ML estimates for materials that may not exist (not calculations):

According to ML-r2SCAN, the (110) surface of RhCuZn4 (Cmcm) has a half the trace of the surface stress tensor (tensile positive) of 1.49 N/m.
According to ML-r2SCAN, the (10-1) surface of Ta3Te5 (P21/m) has a half the trace of the surface stress tensor (tensile positive) of 0.49 N/m.
According to ML-r2SCAN, the (112) surface of YCuP2 (P4/nmm) has a half the trace of the surface stress tensor (tensile positive) of 0.67 N/m.
According to ML-r2SCAN+rVV10, the (010) orthorhombic Cd<sub>3</sub>Se<sub>4</sub>Sr surface (Cmmm, orthorhombic) has a half the trace of the surface stress tensor (tensile positive) of 0.60 N/m.
According to ML-r2SCAN+rVV10, the (001) monoclinic MnO<sub>3</sub>Te surface (P2<sub>1</sub>/m, monoclinic) has a half the trace of the surface stress tensor (tensile positive) of 0.42 N/m.
According to ML-r2SCAN, the (001) orthorhombic MnO<sub>4</sub>Rb surface (Pnma, orthorhombic) has a half the trace of the surface stress tensor (tensile positive) of 0.16 N/m.
According to ML-r2SCAN, the (010) orthorhombic CNpO<sub>5</sub>Te surface (Pmn2<sub>1</sub>, orthorhombic) has a half the trace of the surface stress tensor (tensile positive) of 0.23 N/m.
At the ML-r2SCAN+rVV10 level, the (102) tetragonal Cd<sub>2</sub>SiTe<sub>4</sub> surface (I-42m, tetragonal) shows a half the trace of the surface stress tensor (tensile positive) of 0.15 N/m.
At the ML-r2SCAN level, the (100) tetragonal Pt<sub>3</sub>Y<sub>5</sub> surface (I4/mcm, tetragonal) shows a half the trace of the surface stress tensor (tensile positive) of 0.74 N/m.
According to ML-r2SCAN, the (211) surface of CrZn4 (Im-3m) has a half the trace of the surface stress tensor (tensile positive) of 0.41 N/m.
At the ML-r2SCAN level, the (100) orthorhombic BiIn<sub>2</sub>Ni surface (Cmcm, orthorhombic) shows a half the trace of the surface stress tensor (tensile positive) of 0.77 N/m.
At the ML-r2SCAN level, the (001) orthorhombic BaCaCuSn<sub>3</sub> surface (Fmmm, orthorhombic) shows a half the trace of the surface stress tensor (tensile positive) of 0.18 N/m.
According to ML-r2SCAN, the (0001) surface of Sn (P63/mmc) has a half the trace of the surface stress tensor (tensile positive) of 0.43 N/m.
At the ML-r2SCAN+U level, the (100) orthorhombic CoInO<sub>5</sub>Sr<sub>2</sub> surface (Cmc2<sub>1</sub>, orthorhombic) shows a half the trace of the surface stress tensor (tensile positive) of 0.30 N/m.
At the ML-r2SCAN level, the (001) tetragonal GeMoO<sub>5</sub> surface (P4/nmm, tetragonal) shows a half the trace of the surface stress tensor (tensile positive) of 0.57 N/m.
At the ML-r2SCAN level, the (10-12) hexagonal GaW<sub>3</sub> surface (P6<sub>3</sub>/mmc, hexagonal) shows a half the trace of the surface stress tensor (tensile positive) of 3.54 N/m.